Values estimated by a neural network for possibly hypothetical materials (not first-principles results):

At the ML-r2SCAN+rVV10 level, amorphous Ge14Sb10Te76 (remark: a learned potential made the glass) shows a ρ of 5.6 g cm⁻³.
At the ML-r2SCAN level, the (331) surface of Pt7In [Fm-3m] shows a vacuum work function of 5.0 eV.
According to ML-RPBE, the (001) surface of KSi8Sb3 [P21/m] has an energy of sulfur adsorption with the revised Perdew–Burke–Ernzerhof (RPBE) functional of -0.1 eV.
At the ML model of the study of adsorption in HSE06 (starting from r2SCAN+rVV10's structures) level, the (0001) surface of WCo3 [P63/mmc] shows a HSE06-calculated sulfur adsorption energy ΔE_S of -2.5 eV.
According to ML-r2SCAN+rVV10, a pair of Sb_Se and Se_Sb antisite defects in Sb2Se3 [P21/c] (charge: 0) has a formation energy of a pair of neighbouring anti-site defects of 1.7 eV.
At the ML-r2SCAN with HSE06 band edges level, Si on Mg's site in MgGa2O4 [Imma] (in the growth that favours it most) (remark: further charges may be stable) shows a formation energy (EF = Eg/2) of -0.9 eV.
According to ML-r2SCAN with HSE06 band edges, Cd vacancy in RbCd4P3 [R-3m] (remark: further charges may be stable) has an E(1+/0) - E_VBM of 0.2 eV.
According to ML-r2SCAN, NiPd6Mg [P4/mmm] has a G of 49 GPa.